Estimated by a model fitted to DFT

Within ML-r2SCAN+rVV10, cubic NbRh3(110) deposited on cubic TbAs(100) is found to have a work of separation of 2.85 J/m².
orthorhombic WP2(021) deposited on cubic K(110) was studied in ML-r2SCAN+rVV10, where its work of separation equals 1.51 J/m².
cubic Pd16S7(110) deposited on cubic V(110) was studied in ML-r2SCAN+rVV10, where its work of separation equals 4.62 J/m².
Pm-3m MgPd(100) on P4/nmm BaHBr(001) was studied in ML-r2SCAN+rVV10 (remark: this method failed a lab check: work of separation), where its work of separation equals 0.72 J/m².
Within ML-r2SCAN+rVV10, hexagonal Pd2Si(0001) deposited on rhombohedral PdCoO2(0001) is found to have a work of separation of 4.2 J/m².
cubic TaC(100) deposited on tetragonal MgSb2O6(001) was studied in ML-r2SCAN+rVV10 (remark: this method failed a lab check: work of separation), where its work of separation equals 2.84 J/m².
Within ML-r2SCAN+rVV10, tetragonal Hf3Te2(001) deposited on cubic ThNiSn(110) (remark: this method failed a lab check: work of separation) is found to have a work of separation of 0.85 J/m².
Within ML-r2SCAN+rVV10, monoclinic InNbO4(110) deposited on TiO2(101) (I41/amd) is found to have a work of separation of 1.26 J/m².
Within ML-r2SCAN+rVV10, cubic TmMg(100) deposited on tetragonal Hf2Si(101) is found to have a work of separation of 2.77 J/m².
Within ML-r2SCAN+rVV10, tetragonal Ag2ZnSnS4(001) deposited on orthorhombic HfGeTe4(010) is found to have a work of separation of 0.44 J/m².
Within ML-r2SCAN+rVV10, rhombohedral Zr3O(10-11) deposited on tetragonal TaP(103) is found to have a work of separation of 3.2 J/m².
Within ML-r2SCAN+rVV10, Pnma ZrGe(110) on F-43m GaAs(110) (remark: this method failed a lab check: work of separation) is found to have a work of separation of 1.47 J/m².
Within ML-r2SCAN+rVV10, hexagonal Ho(0001) deposited on hexagonal Sc2O2S(0001) (remark: this method failed a lab check: work of separation) is found to have a work of separation of 2.14 J/m².
Within ML-r2SCAN+rVV10, P-6m2 MoP(0001) on P-1 Ca2V2O7(001) (remark: this method failed a lab check: work of separation) is found to have a work of separation of 1.91 J/m².
cubic YN(100) deposited on monoclinic Lu2Si2O7(110) was studied in ML-r2SCAN+rVV10, where its work of separation equals 1.36 J/m².
hexagonal AgAlO2(10-10) deposited on tetragonal ZnGa2Te4(100) was studied in ML-r2SCAN+rVV10, where its work of separation equals 0.54 J/m².